# Properties predicted by machine learning for materials that may not exist (not simulated directly)

| Crystal | Method | Remark | Interlayer separation energy [J/m²] |
|---|---|---|---|
| double-layer MnBi₂Se₄ | ML-r2SCAN+rVV10 | this method failed a lab check | 0.30 |
| double-layer CaNSe₃ | ML-r2SCAN+rVV10 | this method failed a lab check | 0.25 |
| double-layer AuI | ML-r2SCAN+rVV10 | this method failed a lab check | 0.26 |
| double-layer Sb₂S₃ | ML-r2SCAN+rVV10 | this method failed a lab check | 0.29 |
| double-layer MnI₂ | ML-r2SCAN+rVV10 | this method failed a lab check | 0.20 |
| double-layer LiIO₂F₄ | ML-r2SCAN+rVV10 | this method failed a lab check | 0.31 |
| double-layer LiSe₂O | ML-r2SCAN+rVV10 | this method failed a lab check | 0.31 |
| double-layer AgGaSb₂Se₆ | ML-r2SCAN+rVV10 | this method failed a lab check | 0.33 |